Surrogate-model predictions

When fcc palladium(100)/orthorhombic strontium stannate (010) is calculated with surrogate r2SCAN+rVV10 (remark: this method failed a lab check: work of separation), the work of separation is 1.83 J/m^2. We ran surrogate r2SCAN+rVV10 on bcc sodium(110)/orthorhombic SrN6(113) (remark: this method failed a lab check: work of separation) and found that its work of separation is 0.38 J/m^2. We ran surrogate r2SCAN+rVV10 on cubic titanium nitride (100)/A15 Nb3Te(110) and found that its work of separation is 2.93 J/m^2. When orthorhombic scandium monogermanide (010)/post-perovskite CaPtO3(001) is calculated with surrogate r2SCAN+rVV10 (remark: this method failed a lab check: work of separation), the work of separation is 3.2 J/m^2. When α-BiTaO4(110)/tetragonal tin dioxide (100) is calculated with surrogate r2SCAN+rVV10, the work of separation is 1.77 J/m^2. When the B-terminated aluminium diboride-type magnesium diboride (0001)–lanthanum(001) interface is calculated with surrogate r2SCAN+rVV10 (remark: this method has passed no lab check, and failed one on pairs that react), the work of separation is 4.25 J/m^2. We ran surrogate r2SCAN+rVV10 on trigonal silica(10-10)/tetragonal lithium cyanamide (101) and found that its work of separation is 1.9 J/m^2. We ran surrogate r2SCAN+rVV10 on Fm-3m K2Se(111) on I4/mmm Sr3Ti2O7(001) and found that its work of separation is 0.36 J/m^2. We ran surrogate r2SCAN+rVV10 on orthorhombic AlO2H(100)/cubic strontium titanate (100) and found that its work of separation is 0.81 J/m^2. When hexagonal Zr5Al3C(0001)/hexagonal Ta3AlC2(0001) is calculated with surrogate r2SCAN+rVV10, the work of separation is 4.52 J/m^2. We ran surrogate r2SCAN+rVV10 on orthorhombic LaAsTe(001)/hexagonal tungsten diselenide (0001) and found that its work of separation is 0.35 J/m^2. When bcc vanadium(110)/tetragonal magnesium fluoride (110) is calculated with surrogate r2SCAN+rVV10 (remark: this method failed a lab check: work of separation), the work of separation is 0.93 J/m^2.